Properties predicted by machine learning for materials that may not exist

BeSr2Ba2O5 in P21/m, (20-1) slab by ML-r2SCAN → ionization potential 3.32 eV
monolayer MoTe2 on Tl(10-10) by ML-r2SCAN+rVV10 → unrelaxed work of separation 0.43 J/m²
GdEu7Ca4S2O14 in Fd-3m by ML-r2SCAN → bulk modulus 106 GPa
Ge2ON2(110) (Cmc21)/TeO2(100) (P41212) by ML-r2SCAN+rVV10 with HSE06 band edges → valence offset (film less substrate) -0.36 eV
amorphous Zn36Se36Al28 oxide by ML-r2SCAN+rVV10 (remark: a learned potential made the glass) → Young's modulus 70 GPa
ZrO2 in P21/c, fluorine on the oxygen site (FO) by ML-r2SCAN with HSE06 band edges (remark: further charges may be stable) → transition level above valence band (+1/0) 4.94 eV
ML ZrS2 supported on Hf(0001) by ML-r2SCAN+rVV10 with HSE06 band edges (remark: this method failed a lab check) → electron barrier 0.61 eV
AlSr2Ba8As6 in P-6m2, (10-11) slab by ML-r2SCAN+rVV10 → surface energy 0.59 J/m2
GaAs0.9375P0.0625/Si0.375Ge0.625 on Si(110) by ML-HSE06 + SOC (remark: this method failed a lab check) → electron barrier from the first layer into the second -0.21 eV
C5H15NO6P2 in P-1 by ML-r2SCAN+rVV10 (remark: without LO-TO splitting) → highest zone-center phonon 3396 cm-1
Hf8AgNdCa2Sr4O24 in Pmm2 by ML-r2SCAN → bulk modulus 170 GPa
Ta4GaC2S in P-6m2 by ML-r2SCAN → plasma frequency 5.02 eV